Surrogate-model predictions

With ML-predicted HSE06, we obtain for interstitial Cu next to interstitial Mn in rutile SnO2 in P42/mnm (remark: shallow levels aren't counted) a transition level (6+/5+) above E_v of 0.17 eV.
With surrogate HSE06, we obtain for an As antisite on the Ga site next to a Co interstitial (As_Ga–Co_i) in zinc-blende GaAs in F-43m (remark: shallow levels aren't counted) a double donor level (2+/+) above E_v of 0.16 eV.
Calculations on Be replacing Ge next to a Ge vacancy (Be_Ge–V_Ge) in rutile GeO2 with estimated HSE06 (remark: shallow levels aren't counted) yield a transition level (5-/6-) above E_v of 3.07 eV.
With ML-predicted HSE06, we obtain for W on Hf's site next to interstitial Cu in monoclinic HfO2 in P21/c (remark: shallow levels aren't counted) a triple acceptor level (2-/3-) above E_v of 5.36 eV.
With ML-estimated HSE06, we obtain for Al replacing Zn next to a vanadium interstitial in zinc-blende ZnS in F-43m (remark: shallow levels aren't counted) a donor level (+/0) above E_v of 2.67 eV.
Calculations on Y replacing Ti next to a vanadium interstitial in anatase TiO2 with surrogate HSE06 (remark: shallow levels aren't counted) yield an acceptor level (0/-) above E_v of 3.48 eV.
Calculations on Br on O's site next to interstitial Cu in MgO in Fm-3m with estimated HSE06 (remark: shallow levels aren't counted) yield a transition level (4+/3+) above E_v of 0.02 eV.
With ML-estimated HSE06, we obtain for a substitutional Ge impurity next to a Be interstitial (Ge_C–Be_i) in diamond (C) (remark: shallow levels aren't counted) a donor level (+/0) above E_v of 3.26 eV.
Calculations on F replacing O next to Mn replacing Al (F_O–Mn_Al) in alpha-Al2O3 with ML-estimated HSE06 (remark: shallow levels aren't counted) yield a double donor level (2+/+) above E_v of 1.68 eV.
With ML-HSE06, we obtain for Cd replacing Zr next to In replacing Zr (Cd_Zr–In_Zr) in baddeleyite (ZrO2) (remark: shallow levels aren't counted) a transition level (-/3-) above E_v of 1.55 eV.
Calculations on a C vacancy next to a Cl interstitial (V_C–Cl_i) in 4H-SiC with estimated HSE06 (remark: shallow levels aren't counted) yield an acceptor level (0/-) above E_v of 2.62 eV.
With ML-HSE06, we obtain for a F interstitial next to a Mn interstitial (F_i–Mn_i) in wurtzite ZnO (remark: shallow levels aren't counted) a double donor level (2+/+) above E_v of 0.83 eV.
Calculations on Re replacing Al next to Sn replacing La (Re_Al–Sn_La) in rhombohedral LaAlO3 in R-3c with ML-predicted HSE06 (remark: shallow levels aren't counted) yield a transition level (2+/0) above E_v of 3.61 eV.
Calculations on Mn on Zn's site next to Se on O's site in InGaZnO4 in P2/m (an ordered alloy) with estimated HSE06 (remark: shallow levels aren't counted) yield a double donor level (2+/+) above E_v of 0.73 eV.
Calculations on interstitial Ni next to interstitial O in bixbyite In2O3 in Ia-3 with estimated HSE06 (remark: shallow levels aren't counted) yield a transition level (2+/0) above E_v of 1.61 eV.
With surrogate HSE06, we obtain for Sc replacing Hf next to Si replacing Zr (Sc_Hf–Si_Zr) in ordered Hf0.5Zr0.5O2 in Pc (chemically ordered alloy) (remark: shallow levels aren't counted) a donor level (+/0) above E_v of 0.75 eV.
Calculations on Ba on Ga's site next to Cd on Ga's site in zinc-blende GaP in F-43m with surrogate HSE06 (remark: shallow levels aren't counted) yield a donor level (+/0) above E_v of 0.06 eV.
Calculations on P on O's site next to a vacancy of Ga in beta-Ga2O3 in C2/m with estimated HSE06 (remark: shallow levels aren't counted) yield a transition level (2-/4-) above E_v of 3.97 eV.
Calculations on a substitutional Ag impurity next to a substitutional Fe impurity (Ag_Si–Fe_Si) in c-Si with estimated HSE06 (remark: shallow levels aren't counted) yield an acceptor level (0/-) above E_v of 0.66 eV.
With ML-HSE06, we obtain for Zn replacing Si next to a Cu interstitial (Zn_Si–Cu_i) in α-quartz SiO2 (remark: shallow levels aren't counted) a donor level (+/0) above E_v of 2.25 eV.
With ML-predicted HSE06, we obtain for Sn on Mo's site next to Ti on Mo's site in 2H-MoS2 in P63/mmc (remark: shallow levels aren't counted) a double acceptor level (-/2-) above E_v of 0.48 eV.
With estimated HSE06, we obtain for Lu replacing Y next to Zn replacing Y (Lu_Y–Zn_Y) in bixbyite Y2O3 (remark: shallow levels aren't counted) a transition level (-/3-) above E_v of 5.33 eV.
Calculations on Ga replacing Si next to the Hf self-interstitial (Ga_Si–Hf_i) in zircon-type HfSiO4 with ML-estimated HSE06 (remark: shallow levels aren't counted) yield a double acceptor level (-/2-) above E_v of 6.69 eV.
Calculations on Fe on La's site next to N on O's site in hexagonal La2O3 in P-3m1 with ML-HSE06 (remark: shallow levels aren't counted) yield a transition level (2+/0) above E_v of 2.22 eV.